Estimates for ideal, clean interfaces

- Co$_2$FeAl(110)/FeSe$_2$(101) interface: ML-r2SCAN+rVV10 (remark: this method failed a lab check: work of separation) work of separation W$_{sep}$ 2.19 J m⁻²
- Li(100)/ScNi$_2$(100) interface: ML-r2SCAN+rVV10 work of separation W$_{sep}$ 2.21 J m⁻²
- Zr$_2$Se(010)/Pd$_2$Si(0001) interface: ML-r2SCAN+rVV10 work of separation W$_{sep}$ 3.05 J m⁻²
- Fm-3m PtIn2(110) on P42/mnm TiO2(110): ML-r2SCAN+rVV10 (remark: this method failed a lab check: work of separation) work of separation W$_{sep}$ 1.01 J m⁻²
- CuScO$_2$(11$\bar{2}$0)/tetragonal PbTiO$_3$(100) interface: ML-r2SCAN+rVV10 work of separation W$_{sep}$ 1.74 J m⁻²
- Fm-3m LaMg3(100) on P63/mcm Hf5Ge3(10-10): ML-r2SCAN+rVV10 work of separation W$_{sep}$ 2.35 J m⁻²
- BaF$_2$(111)/Ge$_4$As$_2$Te$_7$(0001) interface: ML-r2SCAN+rVV10 work of separation W$_{sep}$ 0.29 J m⁻²
- I41/a CaZnF4(101) on Fd-3m Si(110): ML-r2SCAN+rVV10 work of separation W$_{sep}$ 1.66 J m⁻²
- Pm-3m LaPd3(111) on Pm-3n V3Si(111): ML-r2SCAN+rVV10 work of separation W$_{sep}$ 3.12 J m⁻²
- P-421c Pd4S(110) on Pnma GeSe(001): ML-r2SCAN+rVV10 (remark: this method failed a lab check: work of separation) work of separation W$_{sep}$ 1.63 J m⁻²
- Ti$_5$Te$_4$(110)/Ta$_2$N(10$\bar{1}$0) interface: ML-r2SCAN+rVV10 work of separation W$_{sep}$ 2.26 J m⁻²
- P4/mbm YB4(100) on I222 Ag2BaSnS4(010): ML-r2SCAN+rVV10 (remark: this method failed a lab check: work of separation) work of separation W$_{sep}$ 2.1 J m⁻²
- ZrS(001)/SnF$_4$(001) interface: ML-r2SCAN+rVV10 (remark: this method failed a lab check: work of separation) work of separation W$_{sep}$ 1.26 J m⁻²
- P-6m2 MoC(10-10) on I4/mcm Mo5Si3(110): ML-r2SCAN+rVV10 work of separation W$_{sep}$ 4.77 J m⁻²
- Fm-3m Pt(110) on I4/mcm Nb5Si3(110): ML-r2SCAN+rVV10 work of separation W$_{sep}$ 5.49 J m⁻²
- Ce(001)–Zr-terminated CaZrO$_3$(010) interface: ML-r2SCAN+rVV10 (remark: this method failed a lab check: a work of adhesion's change between two substrates) work of separation W$_{sep}$ 1.73 J m⁻²
- TmAu(111)/ilmenite-type CaSnO$_3$(0001) interface: ML-r2SCAN+rVV10 (remark: this method failed a lab check: work of separation) work of separation W$_{sep}$ 1.72 J m⁻²
- CoAl(110)/BeTe(111)B interface: ML-r2SCAN+rVV10 (remark: this method failed a lab check: work of separation) work of separation W$_{sep}$ 1.25 J m⁻²
- LaRu$_2$(110)/CuGaS$_2$(110) interface: ML-r2SCAN+rVV10 (remark: this method failed a lab check: work of separation) work of separation W$_{sep}$ 2.26 J m⁻²
- MgAu(111)/Au(111) interface: ML-r2SCAN+rVV10 work of separation W$_{sep}$ 2.18 J m⁻²
- Cmcm YSi(111) on Im-3m Fe(100): ML-r2SCAN+rVV10 work of separation W$_{sep}$ 3.74 J m⁻²
- P-421c Pd4S(001) on P-4m2 Si3Ge(110) [diamond structure (100)]: ML-r2SCAN+rVV10 (remark: this method failed a lab check: work of separation) work of separation W$_{sep}$ 3.96 J m⁻²
- P-31m Ta2N(10-10) on Cmc21 Ca3Ti2O7(110): ML-r2SCAN+rVV10 (remark: this method failed a lab check: work of separation) work of separation W$_{sep}$ 2.47 J m⁻²
- TiW(100) [bcc (100)]/ZrS$_2$(0001) interface: ML-r2SCAN+rVV10 (remark: this method failed a lab check: work of separation) work of separation W$_{sep}$ 2.41 J m⁻²
- Pm-3m ZrRh3(110) on Pm-3m ErMg(110): ML-r2SCAN+rVV10 work of separation W$_{sep}$ 4.41 J m⁻²
- TaO$_2$(101)/ZnSe(110) interface: ML-r2SCAN+rVV10 (remark: this method failed a lab check: work of separation) work of separation W$_{sep}$ 0.69 J m⁻²
- CaMg$_2$Sb$_2$(0001)/K$_3$Sb(0001) interface: ML-r2SCAN+rVV10 work of separation W$_{sep}$ 0.52 J m⁻²
- NbO(100)/Ca$_3$SnO(100) interface: ML-r2SCAN+rVV10 (remark: this method failed a lab check: work of separation) work of separation W$_{sep}$ 1.84 J m⁻²
- Bi$_2$Te$_3$(0001)/RbLaSe$_2$(0001) interface: ML-r2SCAN+rVV10 work of separation W$_{sep}$ 0.24 J m⁻²
- F-43m GaAs(111)B on P-3m1 Ge2As2Te5(0001): ML-r2SCAN+rVV10 work of separation W$_{sep}$ 0.58 J m⁻²
- Tb(0001)/YH$_2$(110) interface: ML-r2SCAN+rVV10 work of separation W$_{sep}$ 2.08 J m⁻²
- Mg(10$\bar{1}$0)/ZrS$_2$(0001) interface: ML-r2SCAN+rVV10 (remark: this method failed a lab check: work of separation) work of separation W$_{sep}$ 0.89 J m⁻²